Estimated by a model fitted to DFT

Compound & Space group & System & Method & Remark & Result \\
\hline
InGaZnO4 & P2/m, monoclinic & (V_Ga + Na_Ga) complex, an ordered alloy & ML-DFT-HSE06 & shallow levels aren't counted & transition level ε(2−/4−) measured from the VBM 2.5 eV \\
A-type La2O3 & - & (Li_i + Sr_La) complex & ML-DFT-HSE06 & shallow levels aren't counted & transition level ε(+/0) measured from the VBM 0.46 eV \\
cubic Sc2O3 & Ia-3 & interstitial Be next to interstitial H & ML-DFT-HSE06 & shallow levels aren't counted & transition level ε(3+/+) measured from the VBM 2.92 eV \\
monoclinic HfO2 & - & (F_i + Be_i) complex & ML-predicted DFT-HSE06 & shallow levels aren't counted & transition level ε(+/−) measured from the VBM 4.65 eV \\
α-quartz SiO2 & P3221 & B on Si's site next to interstitial vanadium (V, which isn't a vacancy) & ML-estimated DFT-HSE06 & shallow levels aren't counted & transition level ε(+/0) measured from the VBM 4.78 eV \\
cubic CdTe & - & (O_Te + Fe_Cd) complex & estimated DFT-HSE06 & shallow levels aren't counted & transition level ε(+/0) measured from the VBM 0.01 eV \\
zinc-blende ZnSe & - & (W_Zn + Te_Se) complex & ML-predicted DFT-HSE06 & shallow levels aren't counted & transition level ε(2+/+) measured from the VBM 1.09 eV \\
monoclinic ZrO2 & P21/c, monoclinic & (Nb_Zr + Mn_Zr) complex & surrogate DFT-HSE06 & shallow levels aren't counted & transition level ε(+/0) measured from the VBM 1.75 eV \\
monoclinic Ga2O3 & - & (In_Ga + I_O) complex & ML-predicted DFT-HSE06 & shallow levels aren't counted & transition level ε(2+/+) measured from the VBM 0.61 eV \\
α-quartz GeO2 & - & (V_O + Be_Ge) complex & surrogate DFT-HSE06 & shallow levels aren't counted & transition level ε(+/0) measured from the VBM 1.79 eV \\
c-BN & - & (Zr_B + Zr_B) complex & estimated DFT-HSE06 & shallow levels aren't counted & transition level ε(−/2−) measured from the VBM 5.72 eV \\
rutile TiO2 & P42/mnm, tetragonal & (C_Ti + As_O) complex & ML-predicted DFT-HSE06 & shallow levels aren't counted & transition level ε(−/2−) measured from the VBM 3.37 eV \\